Rough figures, taken from calculations and perturbed at random.

The approximate DFT-r2SCAN number for the work of adhesion Wad for rigid separation of Ti3Hf on amorphous HfO2 (remark: a learned potential made the glass) is 4.40 J m⁻².
When a Ba gate electrode on SiO2 (remark: a learned potential made the glass) is treated with approximate DFT-r2SCAN, the work of adhesion Wad for rigid separation is 3.8 J m⁻².
This section concerns monolayer GaTe on RhTe2, whose work of adhesion W_adh for rigid separation in approximate r2SCAN+rVV10 is about 0.17 J m⁻².
In approximate r2SCAN+rVV10, the work of adhesion W_adh for rigid separation associated with WSi2N4 monolayer on an Au(111) electrode is about 0.49 J m⁻².
